A fitted model's guesses.

Calculations on monoclinic Co6Ge4AsPSe4S6 (space group P21/c, monoclinic) with ML-DFT (r2SCAN) yield a shear modulus of 62 GPa.